Surrogate-model predictions

P on N's site next to Zn on Al's site in wurtzite AlN (P63mc) was studied in ML-HSE06, where its binding energy (P<sub>N</sub><sup>••</sup> + Zn<sub>Al</sub><sup>•</sup> → (P<sub>N</sub>–Zn<sub>Al</sub>)<sup>•••</sup>, positive means attraction) equals 2.72 eV.

Si migration by the interstitial mechanism in In2O3 (Ia-3) (bixbyite, charge +2) was studied in ML-HSE06, where its migration barrier equals 1.61 eV.